Predictions of a model fitted to DFT for possibly hypothetical materials (not first-principles results).

ML-DFT (r2SCAN) run on ZnGeF₄ (I4̄) finished: electron effective mass m* = 1.08 m₀
ML-DFT (r2SCAN) run on ordered CdTe₀.₈₇₅S₀.₁₂₅ (F4̄3m) finished: electron effective mass m* = 0.104 m₀
ML-r2SCAN+rVV10 run on Y₂SnSe₄ (C2/m) finished: electron effective mass m* = 0.50 m₀
ML-r2SCAN+rVV10 run on Ca₃ScSb₃ (P2₁/c) finished: electron effective mass m* = 2.23 m₀
ML-r2SCAN+rVV10 run on Ge₅H₂N₂O₆U (C2/c) finished: electron effective mass m* = 21.5 m₀
ML-DFT (r2SCAN) run on TlHSeO₄ (P2₁/m) finished: electron effective mass m* = 0.80 m₀
ML-r2SCAN+rVV10 run on (SbH4)2ReCl6 (Fm-3m) finished: electron effective mass m* = 1.36 m₀
ML-r2SCAN+rVV10 run on CaSr3Se4 (Pmn21) finished: electron effective mass m* = 0.47 m₀
ML-r2SCAN+U run on Mg₂VF₆ (P4₂/mnm) finished: electron effective mass m* = 0.55 m₀
ML-r2SCAN+rVV10 run on KReO₂F₄ (P4̄2₁m) finished: electron effective mass m* = 28 m₀
ML-DFT (r2SCAN) run on SrMgIn₂O₅ (Cm) finished: electron effective mass m* = 0.31 m₀
ML-r2SCAN+U run on Sr₄CrB₃O₁₂ (Cm) finished: electron effective mass m* = 10.3 m₀
ML-HSE06 with spin-orbit coupling where it matters, over all directions run on MnIn₂Se₂S₂ (R3m) finished: electron effective mass m* = 0.172 m₀
ML-DFT (r2SCAN) run on V₂Ga₂Fe₂O₁₁ (P1) finished: electron effective mass m* = 13.6 m₀
ML-DFT (r2SCAN) run on Ba₃Cr₂MoS₈O₄ (Ia3̄d) finished: electron effective mass m* = 2.26 m₀
ML-r2SCAN+U run on NaMnO(PO₄) (P1̄) finished: electron effective mass m* = 2.21 m₀